A fitted model's guesses for materials that may not exist

Task: estimate the ML-r2SCAN meta-GGA result for tetragonal Sr2Au3ZnGa4 (No. 115).
Answer: reflectance (λ = 550 nm) 65.9 %

Task: estimate the ML-r²SCAN+rVV10 result for Pm-3m ScAl3(100) on I4/mmm MoSi2(110).
Answer: ΔΦ (ScAl3 relative to MoSi2) 0.10 eV